Estimates from a network trained on simulations.

K4HfThAg4S8 (P-1) was studied in ML-r²SCAN+rVV10, where its hole mass equals 1.12 m_e.
Within ML-r²SCAN+U, Co3(CO3)2 (No. 18) is found to have a hole mass of 7.7 m_e.
Within ML-DFT-r2SCAN, NaBeSb (No. 15) is found to have a hole mass of 0.36 m_e.
Within ML-r²SCAN+U, Ca2CoMoO6 (No. 14) is found to have a hole mass of 6.2 m_e.
Within ML-r²SCAN+rVV10, Tl2SeBr2Cl4 (No. 18) is found to have a hole mass of 2.40 m_e.
Within ML-DFT-r2SCAN, KPaWO6 (No. 74) is found to have a hole mass of 2.25 m_e.
Cs2Ti2TlSnS6 (No. 2) was studied in ML-r²SCAN+rVV10, where its hole mass equals 3.9 m_e.
Within ML-r²SCAN+rVV10, CsK3In2Ag2Br12 (Cm) is found to have a hole mass of 1.22 m_e.
Nb3AtF7 (No. 156) was studied in ML-r²SCAN+rVV10, where its hole mass equals 6.3 m_e.
Within ML-r²SCAN+rVV10, LiH2F3 (Pnma) is found to have a hole mass of 8.6 m_e.
Within ML-r²SCAN+rVV10, Se30H48Sn (No. 1) is found to have a hole mass of 6.9 m_e.
Within ML-r²SCAN+rVV10, K3InSe3 (No. 10) is found to have a hole mass of 3.5 m_e.
Ca3HfRe2N8 (No. 164) was studied in ML-DFT-r2SCAN, where its hole mass equals 1.66 m_e.
V9PbS10 (No. 227) was studied in ML-DFT-r2SCAN, where its hole mass equals 4.2 m_e.
K6SrZr5CdO15 (No. 10) was studied in ML-DFT-r2SCAN, where its hole mass equals 2.58 m_e.
MgAs2O6 (No. 162) was studied in ML-DFT-r2SCAN, where its hole mass equals 4.0 m_e.